Predictions of a model fitted to DFT for possibly hypothetical materials

Formula  Symmetry  Case  Method  Ionization energy [eV]
SrPb2CdO4  R-3m  (01-18) surface  ML-r2SCAN  4.49